Neural-network predictions (not calculations):

orthorhombic Ca2TiMg2In3 intermetallic (Amm2) by ML-r2SCAN -> single-crystal elastic constant C11 75 GPa